ML-r2SCAN+rVV10 shifted to the HSE06 gap predicts that SrSn4Te5 [Pca21] has a birefringence at 589 nm of 1.20.

ML-r2SCAN shifted to the HSE06 gap predicts that LaTl2O4 [C2/c] has a birefringence at 589 nm of 0.26.

ML-r2SCAN shifted to the HSE06 gap predicts that NaRaEuGe₃O₉ [P2₁2₁2₁, No. 19] has a birefringence at 589 nm of 0.0154.

ML-r2SCAN+rVV10 shifted to the HSE06 gap gives PSe₂ [R3m, No. 160] a birefringence at 589 nm of 0.99.

ML-r2SCAN+rVV10 shifted to the HSE06 gap predicts that TiP₃N₆ [C2, No. 5] has a birefringence at 589 nm of 0.30.

ML-r2SCAN+rVV10 shifted to the HSE06 gap gives TiTeF₈ [I4̄, No. 82] a birefringence at 589 nm of 0.051.

an ML model of an independent-particle absorption spectrum (r2SCAN+rVV10, shifted to HSE06's gap) predicts that CuSHfN [R3m, No. 160] has a birefringence at 589 nm of 0.176.

ML-r2SCAN+rVV10 shifted to the HSE06 gap gives Sr₂ZnP₂ [Cmc2₁, No. 36] a birefringence at 589 nm of 0.145.

ML-r2SCAN shifted to the HSE06 gap predicts that Cs2Na6HfH18Pd3O21 [P-1] has a birefringence at 589 nm of 0.062.

ML-r2SCAN shifted to the HSE06 gap gives Ba₆C₃Br₉N₆Cl₅ [Cm, No. 8] a birefringence at 589 nm of 0.115.

ML-r2SCAN shifted to the HSE06 gap gives MgSc2HfO6 [R3] a birefringence at 589 nm of 0.059.

ML-r2SCAN shifted to the HSE06 gap predicts that Cs₃AcF₆ [P2₁/c, No. 14] has a birefringence at 589 nm of 0.0032.

ML-r2SCAN+rVV10 shifted to the HSE06 gap gives CaGe2Br6 [C2/m] a birefringence at 589 nm of 0.115.

ML-r2SCAN+U shifted to the HSE06 gap gives Ba2NiZnFe2F14 [C2/c] a birefringence at 589 nm of 0.0161.

ML-r2SCAN shifted to the HSE06 gap predicts that RbPaOS₂ [P4/mmm, No. 123] has a birefringence at 589 nm of 0.68.

ML-r2SCAN+U shifted to the HSE06 gap gives Na₂ZnNiF₆ [P2₁/c, No. 14] a birefringence at 589 nm of 0.0018.